{"formula": "KTaxNb1−xO3 (x = 0.25)–KTaO3 heterointerface, (001) orientation, at the in-plane lattice constant of LaScO3", "xc": "an ML model of a dielectric-dependent hybrid + spin-orbit coupling", "remark": "this method failed a lab check", "VBO (KTa0.25Nb0.75O3 relative to KTaO3) [eV]": 0.2}
{"formula": "cubic SrPd2 (110) deposited on hexagonal TaB2 (10-11)", "xc": "ML-r2SCAN+rVV10", "remark": "this method failed a lab check", "interfacial work of separation [J/m2]": 2.6}
{"formula": "rock-salt TbAs (100)/tetragonal Zn3P2 (100) stack, coincidence cell 2", "xc": "ML-r2SCAN+rVV10 with HSE06 band edges", "remark": "this method failed a lab check; 4f levels left out", "φ_Bn [eV]": 1.0}
{"formula": "ZnxCd1−xSe (x = 0.3125)–Al0.5Ga0.5As0.375Sb0.625 heterointerface, (001) orientation, at the in-plane lattice constant of InP", "xc": "ML-HSE06 + spin-orbit coupling", "remark": "this method failed a lab check", "CBO (Al0.5Ga0.5As0.375Sb0.625 relative to Zn0.3125Cd0.6875Se) [eV]": 1.0}
{"formula": "Y2Tl4Cu2S5O5", "sg": "Pmn21, No. 31", "xc": "ML-r2SCAN+rVV10", "E_f [eV/atom]": -1.4}
{"formula": "orthorhombic Zr2Se (010) deposited on cubic SnTe (100)", "xc": "ML-r2SCAN+rVV10", "remark": "this method failed a lab check", "interfacial work of separation [J/m2]": 1.9}
{"formula": "Ni2ZnP2", "sg": "C2/m, No. 12", "case": "(310) slab", "xc": "ML-r2SCAN+rVV10", "work function φ [eV]": 4.9}
{"formula": "Y5SnTe5", "sg": "C2/m, No. 12", "case": "(51-1) slab", "xc": "ML-r2SCAN+rVV10", "E_surf [J/m2]": 0.6}
{"formula": "cubic PbTe (100) deposited on orthorhombic Sr2Ta2O7 (010)", "xc": "ML-r2SCAN+rVV10 with HSE06 band edges", "VBO (PbTe relative to Sr2Ta2O7) [eV]": 3.0}
{"formula": "Zr2In3Fe4", "sg": "P63/mmc, No. 194", "case": "neutral V_Fe defect, Fe-rich", "xc": "ML-r²SCAN", "formation enthalpy [eV]": 0.7}
{"formula": "AlAs1−xPx (x = 0.3125)–In0.5Ga0.5As0.25P0.75 heterointerface, (001) orientation, at the in-plane lattice constant of GaAs", "xc": "ML-HSE06 + spin-orbit coupling", "remark": "this method failed a lab check", "CBO (In0.5Ga0.5As0.25P0.75 relative to AlAs0.6875P0.3125) [eV]": 0.1}
{"formula": "lead indium tin oxide glass (Pb0.47In0.38Sn0.15O1.34)", "xc": "ML-r2SCAN+rVV10", "remark": "a learned potential made the glass", "density ρ [g/cm3]": 7.5}
{"formula": "In6Ni27Ag5Pd", "sg": "P-3m1", "xc": "ML-r²SCAN", "ħω_p [eV]": 4.0}
{"formula": "Hf3Sb in contact with a-Al2O3", "xc": "ML-r²SCAN", "remark": "a learned potential made the glass", "rigid work of separation [J/m2]": 1.7}
{"formula": "Cu3NbTe2Cd2", "sg": "Cmm2, No. 35", "xc": "ML-r²SCAN", "predicted bandgap [eV]": 0.0}
{"formula": "SnGe(PO4)2", "sg": "C2/c, No. 15", "case": "(010) slab, from the bulk band edges", "xc": "ML-r²SCAN", "valence band maximum below the vacuum level [eV]": 7.5}